Properties predicted by machine learning

[ML-r²SCAN] K2Na4Sr9Ti3O18 (Cm, #8): ΔHf = -2.79 eV/atom
[ML-r²SCAN] TiF2 (P42/mnm): shear modulus G = 28.2 GPa
[ML-RPBE] nickel rhodium oxide (NiRhO3) (Pnma, #62), (010) slab: RPBE-calculated hydrogen adsorption energy ΔE_H* = -1.19 eV
[ML-r2SCAN+rVV10 with HSE06 band edges] Fm-3m HfO2(110) on F-43m BP(100): valence-band offset (HfO2 minus BP) = -3.65 eV